| crystal | method | remark | result |
|---|---|---|---|
| Ge<sub>0.34375</sub>Ga<sub>0.65625</sub>/Al<sub>0.625</sub>Ga<sub>0.375</sub>As<sub>0.4375</sub>Sb<sub>0.5625</sub>, strained to GaSb (110) | ML-HSE06+SOC | this method failed a lab check | band offset VBM(Ga<sub>0.65625</sub>Ge<sub>0.34375</sub>) − VBM(Al<sub>0.625</sub>Ga<sub>0.375</sub>As<sub>0.4375</sub>Sb<sub>0.5625</sub>) 0.44 eV |
| In0.125Ga0.875As/In0.25Al0.75As0.75P0.25 on In0.125Ga0.875As(001) | ML-HSE06+SOC | this method failed a lab check | band offset VBM(In<sub>0.125</sub>Ga<sub>0.875</sub>As) − VBM(In<sub>0.25</sub>Al<sub>0.75</sub>As<sub>0.75</sub>P<sub>0.25</sub>) 0.50 eV |
| In0.0625Al0.625Ga0.3125As/Al0.25Ga0.75As0.625P0.375 on GaP(001) | ML-HSE06+SOC | this method failed a lab check | band offset VBM(In<sub>0.0625</sub>Al<sub>0.625</sub>Ga<sub>0.3125</sub>As) − VBM(Al<sub>0.25</sub>Ga<sub>0.75</sub>As<sub>0.625</sub>P<sub>0.375</sub>) 0.06 eV |
| Ga<sub>0.5</sub>In<sub>0.5</sub>As/In<sub>0.25</sub>Ga<sub>0.75</sub>As<sub>0.5625</sub>Sb<sub>0.4375</sub>, strained to GaAs (001) | ML-HSE06+SOC | this method failed a lab check | band offset VBM(In<sub>0.5</sub>Ga<sub>0.5</sub>As) − VBM(In<sub>0.25</sub>Ga<sub>0.75</sub>As<sub>0.5625</sub>Sb<sub>0.4375</sub>) -0.52 eV |
| Ge/Si0.65625Ge0.28125Sn0.0625 on ZnSe(110) | ML-HSE06+SOC | this method failed a lab check | band offset VBM(Ge) − VBM(Si<sub>0.65625</sub>Ge<sub>0.28125</sub>Sn<sub>0.0625</sub>) 0.37 eV |
| Mg<sub>0.375</sub>Cd<sub>0.625</sub>Te/CdTe, strained to InSb (001) | ML-HSE06+SOC | this method failed a lab check | band offset VBM(Cd<sub>0.625</sub>Mg<sub>0.375</sub>Te) − VBM(CdTe) -0.23 eV |
| Cd<sub>0.625</sub>Zn<sub>0.375</sub>Se/In<sub>0.5</sub>Al<sub>0.5</sub>As<sub>0.6875</sub>P<sub>0.3125</sub>, strained to InAs (001) | ML-HSE06+SOC | this method failed a lab check | band offset VBM(Zn<sub>0.375</sub>Cd<sub>0.625</sub>Se) − VBM(In<sub>0.5</sub>Al<sub>0.5</sub>As<sub>0.6875</sub>P<sub>0.3125</sub>) -0.55 eV |
| In0.625Ga0.375As/Hg0.6875Mg0.3125S0.6875Se0.3125 on GaSb(001) | ML-HSE06+SOC | this method failed a lab check | band offset VBM(In<sub>0.625</sub>Ga<sub>0.375</sub>As) − VBM(Hg<sub>0.6875</sub>Mg<sub>0.3125</sub>S<sub>0.6875</sub>Se<sub>0.3125</sub>) 0.74 eV |
| InAs/Ga<sub>0.375</sub>In<sub>0.625</sub>P, strained to InP (001) | ML-HSE06+SOC | this method failed a lab check | band offset VBM(InAs) − VBM(In<sub>0.625</sub>Ga<sub>0.375</sub>P) 0.44 eV |
| Al<sub>0.75</sub>Ga<sub>0.25</sub>As<sub>0.375</sub>Sb<sub>0.625</sub>/Al<sub>0.625</sub>In<sub>0.375</sub>As, strained to In<sub>0.375</sub>Al<sub>0.625</sub>As (001) | ML-HSE06+SOC | this method failed a lab check | band offset VBM(Al<sub>0.75</sub>Ga<sub>0.25</sub>As<sub>0.375</sub>Sb<sub>0.625</sub>) − VBM(In<sub>0.375</sub>Al<sub>0.625</sub>As) 0.64 eV |
| Ge<sub>0.75</sub>Si<sub>0.25</sub>/Ge<sub>0.84375</sub>Si<sub>0.15625</sub>, strained to Si<sub>0.5</sub>Ge<sub>0.5</sub> (110) | ML-HSE06+SOC | this method failed a lab check | band offset VBM(Si<sub>0.25</sub>Ge<sub>0.75</sub>) − VBM(Si<sub>0.15625</sub>Ge<sub>0.84375</sub>) -0.10 eV |
| In<sub>0.25</sub>Al<sub>0.625</sub>Ga<sub>0.125</sub>N/In<sub>0.125</sub>Al<sub>0.6875</sub>Ga<sub>0.1875</sub>N, strained to GaN (0001) | ML-HSE06+SOC | this method failed a lab check | band offset VBM(In<sub>0.25</sub>Al<sub>0.625</sub>Ga<sub>0.125</sub>N) − VBM(In<sub>0.125</sub>Al<sub>0.6875</sub>Ga<sub>0.1875</sub>N) 0.17 eV |
| In<sub>0.75</sub>Ga<sub>0.25</sub>As<sub>0.625</sub>P<sub>0.375</sub>/Ga<sub>0.1875</sub>In<sub>0.8125</sub>As, strained to Al<sub>0.25</sub>Ga<sub>0.75</sub>Sb (110) | ML-HSE06+SOC | this method failed a lab check | band offset VBM(In<sub>0.75</sub>Ga<sub>0.25</sub>As<sub>0.625</sub>P<sub>0.375</sub>) − VBM(In<sub>0.8125</sub>Ga<sub>0.1875</sub>As) -0.06 eV |
| In<sub>0.1875</sub>Al<sub>0.1875</sub>Ga<sub>0.625</sub>As<sub>0.5</sub>Sb<sub>0.5</sub>/InAs, strained to InAs (001) | ML-HSE06+SOC | this method failed a lab check | band offset VBM(In<sub>0.1875</sub>Al<sub>0.1875</sub>Ga<sub>0.625</sub>As<sub>0.5</sub>Sb<sub>0.5</sub>) − VBM(InAs) 0.34 eV |
| AlP<sub>0.9375</sub>As<sub>0.0625</sub>/Al<sub>0.5</sub>Ga<sub>0.5</sub>As<sub>0.25</sub>P<sub>0.75</sub>, strained to GaAs (001) | ML-HSE06+SOC | this method failed a lab check | band offset VBM(AlAs<sub>0.0625</sub>P<sub>0.9375</sub>) − VBM(Al<sub>0.5</sub>Ga<sub>0.5</sub>As<sub>0.25</sub>P<sub>0.75</sub>) -0.37 eV |
| In<sub>0.5</sub>Ga<sub>0.5</sub>As<sub>0.9375</sub>Sb<sub>0.0625</sub>/AlSb<sub>0.5</sub>P<sub>0.5</sub>, strained to GaAs (110) | ML-HSE06+SOC | this method failed a lab check | band offset VBM(In<sub>0.5</sub>Ga<sub>0.5</sub>As<sub>0.9375</sub>Sb<sub>0.0625</sub>) − VBM(AlP<sub>0.5</sub>Sb<sub>0.5</sub>) 0.29 eV |
| GaAs0.3125P0.6875/GaP0.125Sb0.875 on AlAs0.625P0.375(001) | ML-HSE06+SOC | this method failed a lab check | band offset VBM(GaAs<sub>0.3125</sub>P<sub>0.6875</sub>) − VBM(GaP<sub>0.125</sub>Sb<sub>0.875</sub>) -1.26 eV |
| AlP/MgS on GaAs(001) | ML-HSE06+SOC | this method failed a lab check | band offset VBM(AlP) − VBM(MgS) 1.86 eV |
| Al<sub>0.625</sub>Ga<sub>0.375</sub>As<sub>0.75</sub>Sb<sub>0.25</sub>/In<sub>0.375</sub>Al<sub>0.625</sub>As<sub>0.1875</sub>P<sub>0.8125</sub>, strained to GaAs (001) | ML-HSE06+SOC | this method failed a lab check | band offset VBM(Al<sub>0.625</sub>Ga<sub>0.375</sub>As<sub>0.75</sub>Sb<sub>0.25</sub>) − VBM(In<sub>0.375</sub>Al<sub>0.625</sub>As<sub>0.1875</sub>P<sub>0.8125</sub>) 0.82 eV |
| Al<sub>0.5</sub>In<sub>0.5</sub>As/In<sub>0.4375</sub>Ga<sub>0.5625</sub>As<sub>0.5</sub>P<sub>0.5</sub>, strained to GaP (001) | ML-HSE06+SOC | this method failed a lab check | band offset VBM(In<sub>0.5</sub>Al<sub>0.5</sub>As) − VBM(In<sub>0.4375</sub>Ga<sub>0.5625</sub>As<sub>0.5</sub>P<sub>0.5</sub>) 0.03 eV |
| InP<sub>0.8125</sub>As<sub>0.1875</sub>/InP, strained to In<sub>0.25</sub>Al<sub>0.75</sub>P (001) | ML-HSE06+SOC | this method failed a lab check | band offset VBM(InAs<sub>0.1875</sub>P<sub>0.8125</sub>) − VBM(InP) 0.15 eV |
| MgS<sub>0.875</sub>Se<sub>0.0625</sub>Te<sub>0.0625</sub>/Al<sub>0.6875</sub>In<sub>0.3125</sub>P, strained to Ge<sub>0.9</sub>Sn<sub>0.1</sub> (110) | ML-HSE06+SOC | this method failed a lab check | band offset VBM(MgS<sub>0.875</sub>Se<sub>0.0625</sub>Te<sub>0.0625</sub>) − VBM(In<sub>0.3125</sub>Al<sub>0.6875</sub>P) -1.19 eV |
| Ga<sub>0.875</sub>Al<sub>0.125</sub>As/GaP<sub>0.875</sub>As<sub>0.125</sub>, strained to GaAs (001) | ML-HSE06+SOC | this method failed a lab check | band offset VBM(Al<sub>0.125</sub>Ga<sub>0.875</sub>As) − VBM(GaAs<sub>0.125</sub>P<sub>0.875</sub>) 0.16 eV |
| Mg<sub>0.5625</sub>Hg<sub>0.4375</sub>S/Ge<sub>0.71875</sub>Si<sub>0.28125</sub>, strained to Si<sub>0.125</sub>Ge<sub>0.875</sub> (110) | ML-HSE06+SOC | this method failed a lab check | band offset VBM(Hg<sub>0.4375</sub>Mg<sub>0.5625</sub>S) − VBM(Si<sub>0.28125</sub>Ge<sub>0.71875</sub>) -1.70 eV |